According to ML-r2SCAN+rVV10 with HSE06 band edges, 1L-MoSSe (S side down) contacted by Pb(100) (remark: this method failed a lab check) has an n-type Schottky barrier height of 0.27 eV.
At the ML-r2SCAN+rVV10 level, 1L-α-In2Se3 (tetrahedral In down) contacted by NbS2 shows a work of separation without relaxation of 0.26 J/m^2.
At the ML-r2SCAN level, rhombohedral CsBa6Zr7O21 (space group #148) shows an estimated Eg of 0.00 eV.
According to ML-HSE06, C3H3F3NNaO3S (space group Pnma) has an estimated Eg of 7.64 eV.
According to ML-r2SCAN, orthorhombic Ir2AuSi (space group #62) has a heat of formation of -0.21 eV per atom.
According to ML-r2SCAN, a neutral Ba vacancy in Ba3Ca4Y2Te18W3 (space group R-3m) (Ba-rich) has a ΔEf of 5.34 eV.
At the ML-r2SCAN+rVV10 level, amorphous PYSiON (20.9 at.% P, 6.2 at.% Y, 5.6 at.% Si, 56.6 at.% O and 10.8 at.% N) (remark: a learned potential made the glass) shows a per-atom formation energy of -2.53 eV per atom.
According to ML-r2SCAN with hybrid band edges, SiGe with an a-Hf0.7Ga0.3O1.85 overlayer (remark: a learned potential made the glass; this method failed a lab check) has a ΔEc (Hf0.7Ga0.3O1.85 relative to SiGe) of 1.65 eV.
According to ML-HSE06 with spin–orbit coupling, In0.4375Ga0.5625As/Hg0.375Zn0.625S on InP(001) (remark: this method failed a lab check) has a ΔEv (In0.4375Ga0.5625As relative to Hg0.375Zn0.625S) of 0.79 eV.
At the ML-r2SCAN level, tetragonal Cs8Ba3HfI18 (space group #115) shows a shear modulus of 4.27 GPa.
According to ML-r2SCAN, SrZnBeO3 (space group Cc) (remark: without LO-TO splitting) has an ω_max(Γ) of 842 1/cm.
At the ML-r2SCAN level, rhombohedral K2Ge(IO3)6 (space group #148) (temperature: 300 K) shows a lattice thermal conductivity without isotope scattering of 1.53 W/m-K.
According to ML-r2SCAN, rhombohedral LiMg2HS5 (space group #146) has an average electron effective mass of 0.83 m_e.
At the ML-r2SCAN+rVV10 level, amorphous Se-Sn-Te-P (26 at.% Sn, 22 at.% Te and 21 at.% P, balance Se) (remark: a learned potential made the glass) shows a Young's modulus of 23.0 GPa.
At the ML-r2SCAN+rVV10 level, monoclinic BaAgInP2 (space group #12) shows a mean κ_lat at 300 K with no phonon–isotope scattering (r2SCAN phonon BTE) of 1.48 W/m-K.
According to ML-r2SCAN+rVV10 with HSE06 band edges, the AlGaAs2(112) [zincblende (110)]/LaSF(001) interface, fit 2 has a ΔEv (AlGaAs2 relative to LaSF) of 2.04 eV.
According to ML-r2SCAN, amorphous Ti82Sb15Y3 oxide (remark: a learned potential made the glass) has a ΔE_form of -2.60 eV per atom.
At the ML-r2SCAN level, triclinic Sn2Pb3C7O21 (space group #2) shows a bulk elastic modulus of 43.6 GPa.
According to ML-DD-RSH-CAM, a S monovacancy in monoclinic Sc2GeS5 (space group #12) (remark: further charges may be stable) has a (0/-) CTL above the VBM of 2.68 eV.
According to ML-r2SCAN+rVV10, Os(0001) on MgAl2O4(001) (spinel structure) (remark: this method failed a lab check) has a W_sep of 0.87 J/m^2.
According to ML-r2SCAN+rVV10, P63/mcm Ti5Si3(10-10) on Fd-3m La2Sn2O7(100) (remark: this method failed a lab check) has a W_sep of 3.93 J/m^2.
At the ML-r2SCAN level, hexagonal Ti4AlSnN2 (space group #187) shows a bulk elastic modulus of 161 GPa.
At the ML-HSE06 with spin–orbit coupling level, the interface of GaP0.375As0.625 with Ge0.25Si0.75 on GaAs(001) (remark: this method failed a lab check) shows a ΔEc (Si0.75Ge0.25 relative to GaAs0.625P0.375) of -0.64 eV.
According to an ML model of a dielectric-dependent hybrid with spin–orbit coupling, the interface of CaTi0.5Sn0.5O3 with NaTaO3 on SrTiO3(001) (remark: this method failed a lab check) has a ΔEc (NaTaO3 relative to CaSn0.5Ti0.5O3) of -0.76 eV.